Surrogate-model predictions

At the ML-predicted r2SCAN+rVV10 level, body-centered cubic V (100) with a body-centered cubic Mo (100) overlayer shows an ideal work of separation of 5.22 J/m2. At the ML-predicted r2SCAN+rVV10 level, Sb (0001) on top of ZrSi2 (001) (remark: this method has passed no lab check, and failed one on pairs that react) shows an ideal work of separation of 0.82 J/m2. At the ML-predicted r2SCAN+rVV10 level, hexagonal Sr (10-10) with a cubic ScS (100) overlayer shows an ideal work of separation of 0.86 J/m2. At the ML-predicted r2SCAN+rVV10 level, CsCl-type TiRe (100) with a tetragonal V3B2 (100) overlayer shows an ideal work of separation of 7.14 J/m2. At the ML-predicted r2SCAN+rVV10 level, Co (0001) on top of Si-terminated RuSi (111) (remark: this method has passed no lab check, and failed one on pairs that react) shows an ideal work of separation of 3.77 J/m2. According to ML-predicted r2SCAN+rVV10, Pm-3m ScPt(110) on P4/mcc TaTe4(110) has an ideal work of separation of 1.4 J/m2. According to ML-predicted r2SCAN+rVV10, anti-ThCr2Si2-type Gd2BiO2 (103) with a tetragonal WSi2 (101) overlayer has an ideal work of separation of 1.74 J/m2. At the ML-predicted r2SCAN+rVV10 level, orthorhombic CoB (210) with a cubic YPd3 (100) overlayer shows an ideal work of separation of 3.8 J/m2. According to ML-predicted r2SCAN+rVV10, cubic Li2S (110) with an ilmenite-type CaSnO3 (10-14) overlayer has an ideal work of separation of 1.34 J/m2. According to ML-predicted r2SCAN+rVV10, Y (0001) on top of Zr-terminated SrZrO3 (010) (remark: this method failed a lab check: a work of adhesion's change between two substrates) has an ideal work of separation of 1.88 J/m2. According to ML-predicted r2SCAN+rVV10, scheelite-type SrZnF4 (112) with a cubic Si (111) overlayer has an ideal work of separation of 1.57 J/m2. According to ML-predicted r2SCAN+rVV10, I4/mmm Hf3Te2(001) on P4/nmm NdSF(001) (remark: this method failed a lab check: work of separation) has an ideal work of separation of 0.32 J/m2. At the ML-predicted r2SCAN+rVV10 level, hexagonal BaAgP (10-10) with a hexagonal Co (0001) overlayer (remark: this method failed a lab check: work of separation) shows an ideal work of separation of 1.67 J/m2. At the ML-predicted r2SCAN+rVV10 level, tetragonal Fe2B (001) with a tetragonal Mo5Ge3 (100) overlayer shows an ideal work of separation of 3.5 J/m2. According to ML-predicted r2SCAN+rVV10, half-Heusler DyNiSb (110) with a rhombohedral Bi (01-12) overlayer (remark: this method failed a lab check: work of separation) has an ideal work of separation of 1.2 J/m2. At the ML-predicted r2SCAN+rVV10 level, Pm-3m TiTc(111) on P63mc CdSe(0001)A (remark: this method failed a lab check: work of separation) shows an ideal work of separation of 2.52 J/m2. According to ML-predicted r2SCAN+rVV10, scheelite-type CaWO4 (101) with a hexagonal WB2 (0001) overlayer (remark: this method failed a lab check: work of separation) has an ideal work of separation of 1.22 J/m2. At the ML-predicted r2SCAN+rVV10 level, P63/mmc MnTe(10-10) on Fm-3m MgO(100) shows an ideal work of separation of 0.29 J/m2. At the ML-predicted r2SCAN+rVV10 level, cubic InSb (100) with a tetragonal Ta2Se (001) overlayer (remark: this method failed a lab check: work of separation) shows an ideal work of separation of 0.4 J/m2. According to ML-predicted r2SCAN+rVV10, orthorhombic ScGe (111) with a L12 ScRh3 (110) overlayer has an ideal work of separation of 3.83 J/m2. According to ML-predicted r2SCAN+rVV10, orthorhombic SrV2O6 (100) with a monoclinic AlNbO4 (001) overlayer has an ideal work of separation of 0.5 J/m2. At the ML-predicted r2SCAN+rVV10 level, Pnma Ba3GeO(010) on P4/nmm BiOF(001) shows an ideal work of separation of 0.71 J/m2. At the ML-predicted r2SCAN+rVV10 level, P4mm BaTiO3(110) on P21/c Ca3WO6(010) shows an ideal work of separation of 2.51 J/m2. According to ML-predicted r2SCAN+rVV10, t-HfO2 (001) with an inverse perovskite Ti3AlN (100) overlayer (remark: this method failed a lab check: work of separation) has an ideal work of separation of 1.91 J/m2. According to ML-predicted r2SCAN+rVV10, RuAl (110) on top of N-terminated Ti3AlN (001) (remark: this method has passed no lab check, and failed one on pairs that react) has an ideal work of separation of 3.78 J/m2. According to ML-predicted r2SCAN+rVV10, rhombohedral NiTiO3 (0001) with an inverse perovskite Ti3InN (111) overlayer (remark: this method failed a lab check: work of separation) has an ideal work of separation of 2.68 J/m2. According to ML-predicted r2SCAN+rVV10, L12 NbRh3 (111) with a trigonal HfTe2 (0001) overlayer has an ideal work of separation of 1.52 J/m2. At the ML-predicted r2SCAN+rVV10 level, rhombohedral Ba3As2O8 (01-12) with a rhombohedral Ba3Nb2O8 (01-12) overlayer shows an ideal work of separation of 1.66 J/m2. According to ML-predicted r2SCAN+rVV10, tetragonal TiAl (101) with a Cu3Au-type NbIr3 (110) overlayer has an ideal work of separation of 5.28 J/m2. According to ML-predicted r2SCAN+rVV10, B2 TlCl (100) with a cubic TiC (100) overlayer (remark: this method failed a lab check: work of separation) has an ideal work of separation of 0.28 J/m2. At the ML-predicted r2SCAN+rVV10 level, Pnma Na2S5(001) on Pnma MoO3(100) shows an ideal work of separation of 0.53 J/m2. At the ML-predicted r2SCAN+rVV10 level, tetragonal TiAl3 (001) with a hexagonal Mo2GaC (0001) overlayer shows an ideal work of separation of 5.01 J/m2.